Approximate values: calculated results with some random noise added.

In approximate r²SCAN (VASP, on a learned potential's structure, mesh ang: 48), the segregation energy per point defect associated with a Σ17(530) GB in Cu with O occupying interstitial position 1 is -1.37 eV.
For a system consisting of nitrogen substituted for germanium or silicon at the interface of Ge grown on Si(001) (1.69·10¹⁴ at./cm²) (remark: another sort of site lies lower), the approximate r2SCAN energy change on moving the impurity from bulk silicon to the interface is about -0.09 eV.
Next is a (10-13) grain boundary in Ru with interstitial C at site 1 and substitutional C at the loose site, where approximate r²SCAN (Ansatz, relaxing) puts the segregation energy per point defect at about -0.49 eV.
What does approximate r²SCAN with HSE06 band edges give for the Schottky barrier to the conduction band of CdZnTe2 (001) covered by Lu3Si5 (remark: this method failed a lab check: a barrier's change between two contacts on one III–V crystal; this method failed a lab check: a barrier's change between two nitrides or other such compounds on Si or Ge)? about 0.72 eV.
We report the approximate r2SCAN energy barrier for migration within the (0 0 1) plane for migration of the K interstitial in bulk 2H-MoS2 (P6_3/mmc, hexagonal, 1+ charge state) (remark: r2SCAN's barrier changed by -0.35 eV from the smaller supercell to the larger, so it may not be converged in the cell's size) as 1.83 eV.
What does approximate r²SCAN+rVV10 with HSE06 band edges give for the valence band lineup (MoS2 measured from AlAs) of a film of rhombohedral MoS2 (0001) on cubic AlAs (110)? about 0.47 eV.
In this work, the binding energy (energy released on pairing) for La_Al[0] + Mg_Al[1-] → (La_Al-Mg_Al)[1-] for La on the Al site paired with Mg on the Al site in corundum (Al2O3) at the approximate HSE06 level is 0.00 eV.
Approximate HSE06 | N on the O site paired with Ta on the Zr site in monoclinic ZrO2 (P2_1/c, monoclinic) (remark: N_O–Ta_Zr(+8) may not be converged) | binding energy (energy released on pairing) for N_O[5+] + Ta_Zr[1+] + 2 h⁺ → (N_O-Ta_Zr)[8+] | -0.6 eV
Using approximate r²SCAN (Ansatz, relaxing), we find that the segregation energy per point defect for a (11-22) grain boundary in Ru with S for its tight atom is -0.8 eV.
The table lists the approximate r2SCAN binding energy (energy released on pairing) for Cl_S[1+] + V_S[2-] → (Cl_S-V_S)[1-] for Cl on the S site paired with a S-site vacancy in sphalerite (ZnS) (remark: the host may rearrange around Cl_S–v_S(-1)) as about 1.17 eV.
